Learned estimates of DFT results for materials that may not exist

Formula & Space group & Case & Method & Remark & Result \\
\hline
copper zirconium telluride Cu$_2$ZrTe$_3$ & C2/m & Cu/Zr site exchange, charge: 0 & ML-DFT-r2SCAN & - & energy cost of swapping two nearby atoms 2.0 eV \\
CaLaCuSe2S & Cmcm & (112) surface & ML-r²SCAN+rVV10 & - & ionization potential 4.6 eV \\
barium aluminum fluoride Ba$_3$Al$_2$F$_{12}$ & Pnnm & missing F atom (v$_{\mathrm{F}}$) & ML-DD-RSH-CAM & further charges may be stable & ε(-1/0) − E$_v$ 9.3 eV \\
cubic LaPd$_3$ (100)/rhombohedral ZnGeO$_3$ (0001) stack & - & - & ML-r²SCAN+rVV10 with HSE06 band edges & this method failed a lab check & Schottky barrier Φ$_n$ 0.4 eV \\
intermetallic ReRuOs & P2$_1$/m & - & ML-DFT-r2SCAN & - & estimated energy gap 0.0 eV \\
Pt (001) in contact with Nb-ended Nb$_2$AlC (0001) & - & - & ML-r²SCAN+rVV10 & this method failed a lab check & work of interfacial separation per unit area 6.3 J/m^2 \\
intermetallic Nb$_3$Fe$_2$Ni$_7$ & P3$_1$ & - & ML-DFT-r2SCAN & - & enthalpy of formation -0.2 eV atom⁻¹ \\
Sb solute in Ag at 450 K & - & - & ML-DFT-r2SCAN & - & GB segregation free energy -0.2 eV \\